Estimated by a model fitted to DFT

Compound	Method	Remark	Interface separation energy [J m-2]
face-centered cubic Au(111) on tetragonal Cu2ZnGeS4(001)	surrogate r2SCAN+rVV10	this method failed a lab check: work of separation	0.95